Surrogate-model predictions (not calculations):

ML-r²SCAN run on Nb2V5GeB6Rh4 in P-3m1, neutral B vacancy, B-rich finished: defect formation energy = 1.95 eV
ML-r²SCAN run on a-SiO₂/(Nb,Ge)Ox/a-HfO₂ (Nb:Ge = 75:25 in the interlayer) (remark: a learned potential made the glass; this method failed a lab check; the HfO2 is largely crystalline) finished: threshold shift = -0.188 V